a-Al<sub>0.9</sub>Zr<sub>0.1</sub>O<sub>1.55</sub>/4H-SiC insulator-semiconductor interface by ML-r2SCAN with hybrid band edges (remark: a learned potential made the glass; this method failed a lab check) → electron barrier 1.2 eV